Ti3V2N5 [P63/mmc]
functional: ML-PBEsol
predicted VBM–CBM gap: 0.00 eV

Na2MgCrO4 [Pc]
functional: ML-r2SCAN+U
predicted VBM–CBM gap: 1.96 eV